1. amorphous Ti69Mg31 oxynitride with 18% N: ML-r2SCAN+rVV10 (remark: a learned potential made the glass) density 3.79 g/cm³